A fitted model's guesses (not simulated directly).

crystal & space group & functional & result \\
\hline
C₁₇H₁₇BrO₅ & P2₁ & ML-r2SCAN+rVV10 & rigidity modulus 5.3 GPa \\
monolayer PtTe2 on TaC(100) & - & ML-r2SCAN+rVV10 & unrelaxed W_sep 0.96 J/m^2 \\